Values estimated by a neural network (not simulated directly):

With ML-r2SCAN+U, we obtain for PaMn2O6 (P-1) (remark: without LO-TO splitting) a top optical phonon of 728 cm⁻¹.
Calculations on LiGaMo$_2$O$_8$ (P$\bar{1}$, no. 2) with ML-HSE06 hybrid DFT (remark: without LO-TO splitting) yield a top optical phonon of 1004 cm⁻¹.
Calculations on Ag$_3$SO$_3$F$_3$ (R3, no. 146) with ML-r2SCAN meta-GGA (remark: without LO-TO splitting) yield a top optical phonon of 1014 cm⁻¹.
With ML-r2SCAN meta-GGA, we obtain for NdYCu$_2$O$_5$ (Ima2, no. 46) (remark: without LO-TO splitting) a top optical phonon of 643 cm⁻¹.
Calculations on MgAl$_2$SnSb$_4$ (I$\bar{4}$, no. 82) with ML-r2SCAN+rVV10 (remark: without LO-TO splitting) yield a top optical phonon of 327 cm⁻¹.
Calculations on OsMn$_2$O$_6$ (Pbcn, no. 60) with ML-HSE06 hybrid DFT (remark: without LO-TO splitting) yield a top optical phonon of 799 cm⁻¹.
With ML-r2SCAN meta-GGA, we obtain for LiIn2SnBO6 (Imm2) (remark: without LO-TO splitting) a top optical phonon of 1114 cm⁻¹.
With ML-r2SCAN meta-GGA, we obtain for SrRhSO$_6$ (P2$_1$, no. 4) (remark: without LO-TO splitting) a top optical phonon of 1035 cm⁻¹.